Estimates, from a fitted model

For each compound: ML-estimated fundamental band gap [electronvolts]; ML-estimated bulk modulus B [GPa]; ML-estimated room-temperature thermal conductivity [W/(m K)]; ML-estimated static dielectric constant
NaBiTeO: 0.83 39.2 0.95 42.9
Sr2Ge0.53Si0.47 (Fm-3m): 0.92 31.4 0.76 24.1
Ba3SiSb2Se8: 1.40 31.0 0.482 22.3
Rb0.5Cs0.5YS2: 3.84 46.0 2.18 10.7
BeTe2S: 1.16 31.4 2.58 19.5
C0.95Ge0.05: 4.34 325 393 6.5
ZrNa3CO5: 4.81 60 1.69 12.0
Sr0.4Ba1.6GeSe4: 2.18 31.1 0.72 13.1
Ba2SrCrO6: 1.68 73 1.64 16.2
CsBe0.4Zn1.6B3O7: 5.32 45.3 2.34 5.7
SrLi2SiS4: 4.34 47.1 2.25 10.0
PbF0.2Br1.8: 3.57 25.8 0.366 37.2
GaCuSe1.62S0.38: 1.82 73 2.89 10.5
Mg0.9263Ca0.0488Al0.102Si0.922O2.974: 8.13 145 5.4 7.4
Ba0.3Sr0.7Ga2GeSe6: 2.34 37.8 0.62 12.6
Al0.12In1.88O3: 3.47 180 7.2 11.5